Estimates, from a fitted model

For each compound: ML-estimated band-gap energy [electronvolts]; ML-estimated bulk modulus B [GPa]; ML-estimated ΔH_f [eV per atom]
monoclinic Y$_{0.9}$Tb$_{2.1}$Si$_{2}$S$_{8}$Br (C2/c) is 2.86 55 -1.69
C$_{10}$H$_{8}$Br$_{2}$Ga is 2.97 10 0.02
AgGa0.75In0.25Se2 (I-42d) is 1.64 50 -0.50
As0.04Sb1.96Te3 is 0.28 36 -0.12
Cr$_{0.26}$Nb$_{0.74}$O$_{2}$ is 0.86 180 -2.76
GeP$_{2}$S$_{6}$ is 2.78 14 -0.33
Si$_{2}$TiN$_{4}$ is 2.58 180 -1.32
Cr$_{4}$InKS$_{8}$ is 1.23 73 -0.97
Cd$_{0.96}$Sr$_{0.04}$O is 2.63 140 -1.39
I0.95Ag0.05 is 1.14 10 -0.03
AgAlBa$_{4}$Te$_{6}$ is 2.01 34 -1.48
RhFeGd$_{2}$O$_{6}$ is 1.53 180 -2.64
As2Cu2O6Se is 2.42 45 -1.02
CaZrO$_{0.22}$S$_{2.78}$ is 2.25 77 -2.14
Sr3InAs3 (P21/c) is 1.01 43 -1.10
AgCs0.12Tl1.88I3 (R-3) is 2.46 18 -0.57
rhombohedral Pb$_{2}$Cu$_{3}$Se$_{2}$ (R$\bar{3}$m) is 0.77 49 -0.23
GeS$_{1.4}$O$_{0.6}$ is 3.60 24 -0.84
WS0.3O2.7 is 2.30 73 -2.01
PdGa$_{2}$Cs$_{2}$Se$_{6}$ is 1.62 18 -0.90
tetragonal LiGa$_{0.74}$In$_{0.26}$Te$_{2}$ (I$\bar{4}$2d) is 1.91 30 -0.70
SrCd$_{2}$As$_{1.98}$P$_{0.02}$ is 0.70 53 -0.70
FeP$_{3}$ is 0.37 140 -0.41
BiSn$_{2}$Cd$_{2}$Li$_{5}$S$_{10}$ is 2.19 40 -0.92